{"formula": "Te0.4Sb0.27Ge0.21As0.12 glass", "xc": "ML-r2SCAN+D3", "remark": "a learned potential made the glass", "formation energy [eV per atom]": 0.05}
{"formula": "silicon aluminum titanium oxynitride glass (Si0.53Al0.41Ti0.06O0.916N0.586)", "xc": "ML-r2SCAN meta-GGA", "remark": "a learned potential made the glass", "formation energy [eV per atom]": -2.21}